Values estimated by a neural network (not first-principles results)

Q: What does ML-r2SCAN give for CuFeOSe (P21/m)?
A: The largest spin moment within a sphere is 3.47 μB.

Task: estimate the ML-r2SCAN+U and HSE06 result for HfMo5O16 (P2).
Answer: strongest infrared line's intensity 4618 km/mol

Q: What does ML-r2SCAN+rVV10 give for Fm-3m MgSe(100) on P-3m1 SnS2(0001)?
A: The interface dipole is -0.05 eV.

Q: What does ML-r2SCAN+rVV10 give for amorphous Ge57In10S21Se12 (remark: a learned potential made the glass)?
A: The mean coordination is 3.4.

Q: What does ML-r2SCAN give for CaAc3Te4 (Cmmm)?
A: The hydrostatic bulk modulus is 48 GPa.

Q: What does ML-r2SCAN give for Y7Zr2Si3B24 (P4/mmm)?
A: The unscreened plasma energy of free electrons is 3.63 eV.

Task: estimate the ML-r2SCAN result for Ca2Ni2Sc (C2/c).
Answer: interband ε2 (2 eV) 14.8

Task: estimate the ML-r2SCAN shifted to the HSE06 gap result for MgSnTeO6 (P-31c).
Answer: refractive index at 589 nm (along c) 1.83

Q: What does ML-r2SCAN give for CaSnSi2O7 (C2)?
A: The predicted band gap with spin-orbit coupling is 4.60 eV.

Task: estimate the ML-r2SCAN+rVV10 result for Th3Cd2Hg4Te12 (I-42m).
Answer: widest phonon gap 6 cm-1

Q: What does ML-r2SCAN with HSE06 band edges give for diamond(001) with a Co3B overlayer (remark: this method failed a lab check)?
A: The hole barrier is 1.00 eV.

Task: estimate the ML-r2SCAN with HSE06 band edges result for Sb on Si's site in CaMgSi2O6 (C2/c) (in the growth that favours it most) (remark: further charges may be stable).
Answer: formation energy with Fermi level at valence band top (charge 0) 2.66 eV